Estimated by a model fitted to DFT

## tetragonal SnO (001) grown on tetragonal Ba2CaWO6 (110)
ML-estimated r2SCAN+rVV10 results
work of separation W_sep: 0.4 J/m2